Values estimated by a neural network for known or invented materials:

Ba3SiO5 (Pnma), Ba migration by the vacancy mechanism, charge: 2, path: the easiest by ML-r2SCAN+rVV10 on a learned potential's paths -> activation energy for migration 1.38 eV
Ti-Re compound Ti₃Re (Fm3̄m) by ML-r2SCAN -> heat of formation -0.18 eV per atom